Within ML-DFT-r2SCAN, AlFeNa2O6 (C2/m, No. 12) is found to have an elastic shear modulus of 61 GPa.

melt-quenched amorphous Y0.69Mg0.17Si0.14Ox was studied in ML-DFT-r2SCAN (remark: a learned potential made the glass), where its predicted Eg including tail states equals 4.12 eV.

Within ML-DFT-r2SCAN, a-Ta–La–As (61 at.% Ta, 28 at.% La and 11 at.% As) (remark: a learned potential made the glass) is found to have a zero-frequency dielectric constant of 19.3.

Within ML-r2SCAN+rVV10, rutile-type ruthenium dioxide (110) grown on orthorhombic Ba3P4(100) (remark: this method failed a lab check) is found to have a work of interfacial separation of 2.10 J m-2.